Machine-learning estimates, not calculations

Fm-3m KCl(100) on P-3m1 HfS2(0001) by ML-r2SCAN+rVV10 -> work of separation 0.23 J/m²
Pnma Co2Si (101) grown on P4/mmm MnPt (110) by ML-r2SCAN+rVV10 -> work of separation 4.11 J/m²
Fm-3m NdTe (100) grown on F-43m BP (100) by ML-r2SCAN+rVV10 (remark: this method failed a lab check: work of separation) -> work of separation 2.06 J/m²
Pm-3m TaIr3 (110) grown on F-43m AlAs (110) by ML-r2SCAN+rVV10 (remark: this method failed a lab check: work of separation) -> work of separation 3.68 J/m²
Fm-3m PtSn2 (111) grown on I4/mmm Th2N2Te (103) by ML-r2SCAN+rVV10 (remark: this method failed a lab check: work of separation) -> work of separation 0.88 J/m²
I4/m Ti5Te4 (100) grown on Fm-3m ScAs (100) by ML-r2SCAN+rVV10 -> work of separation 0.53 J/m²
C2/m Sr2Ru3O10 (10-1) grown on P-6m2 NbN (10-10) by ML-r2SCAN+rVV10 -> work of separation 1.59 J/m²
P6/mmm YGa2 (10-11) grown on Pm-3m RuAl (100) by ML-r2SCAN+rVV10 -> work of separation 4.56 J/m²
Fdd2 Sr3P4 (100) grown on F-43m InP (100) by ML-r2SCAN+rVV10 -> work of separation 1.65 J/m²
Pmmn Cu3Al (100) grown on P-3m1 BaMg2As2 (0001) by ML-r2SCAN+rVV10 (remark: this method failed a lab check: work of separation) -> work of separation 1.17 J/m²
Fm-3m DyH2 (111) grown on Pm-3m CoGa (110) by ML-r2SCAN+rVV10 -> work of separation 2.17 J/m²
I4/mcm Pt3Ge (101) grown on P63/mmc LiNbO2 (0001) by ML-r2SCAN+rVV10 (remark: this method failed a lab check: work of separation) -> work of separation 1.29 J/m²
I-42m Cu2ZnGeS4 (103) grown on Pnma BaCO3 (001) by ML-r2SCAN+rVV10 -> work of separation 0.39 J/m²
Im-3m Li(100) on P63/mmc ZrNi3(10-10) by ML-r2SCAN+rVV10 -> work of separation 2.16 J/m²
P4132 Ta3Al2C(110) on Cmc21 Sr2Nb2O7(010) by ML-r2SCAN+rVV10 (remark: this method failed a lab check: work of separation) -> work of separation 1.89 J/m²
P213 CoSi(100) on Pmn21 AgCd2GaS4(100) by ML-r2SCAN+rVV10 (remark: this method failed a lab check: work of separation) -> work of separation 1.33 J/m²
Pm-3m TbZn (100) grown on Fm-3m Pb (111) by ML-r2SCAN+rVV10 -> work of separation 1.98 J/m²
P63/mmc Ta2GaC(0001) on P4/nmm PbBrF(001) by ML-r2SCAN+rVV10 (remark: this method failed a lab check: work of separation) -> work of separation 1.09 J/m²
P63/mmc Ti (0001) grown on Im-3m Na (110) by ML-r2SCAN+rVV10 -> work of separation 1.34 J/m²
P63/mmc Nb2AlC(0001) on P63/mmc Hf(10-10) by ML-r2SCAN+rVV10 -> work of separation 4.51 J/m²
P-3m1 CaMg2Sb2 (0001) grown on Fd-3m Si (111) by ML-r2SCAN+rVV10 -> work of separation 1.54 J/m²
Fd-3m LaPt2 (100) grown on Pnma CuSbS2 (001) by ML-r2SCAN+rVV10 (remark: this method failed a lab check: work of separation) -> work of separation 2.27 J/m²
Pnma TiB (001) grown on P6/mmm MgB2 (10-10) by ML-r2SCAN+rVV10 -> work of separation 5.92 J/m²
P63/mmc Ru (10-10) grown on Fm-3m HfB12 (100) by ML-r2SCAN+rVV10 -> work of separation 5.05 J/m²